In place of calculations or measurements, all entries below give a machine-learned model's estimate of what the named method would yield. Some random noise has been added.

As for TiO2 (I41/amd) containing a vacant O site and Se on the O sublattice as nearest neighbours (remark: all defects neutral), the defect-pair binding energy with ML-estimated HSE06 comes out at 0.6 eV.
We consider one Sb atom in place of a host S atom adjacent to a single C atom replacing S in monolayer WS2, for which the ML-estimated HSE06 defect binding energy (pair and separate parts all uncharged, positive means bound) is about 1.48 eV.
Going by ML-estimated r2SCAN, the minimum segregation energy (interface minus semiconductor interior, at the most favourable site) for Sb occupying one Ge site at the plane of contact between amorphous SiO2 and Ge(001) (remark: an idealized interface; a learned potential made the glass) should be about -0.48 eV.
Here the complex binding energy (sum of the two neutral formation energies minus that of the neutral pair) for a complex of F occupying one Ge site and Ta at an interstitial site at nearest-neighbour separation in Ge is given by ML-estimated HSE06 as 2.30 eV.
The table lists the ML-estimated HSE06 neutral-pair binding energy for the Ag_Si substitutional defect paired with a single B atom replacing Ge at nearest-neighbour distance in SiGe (F-43m) as about 0.2 eV.
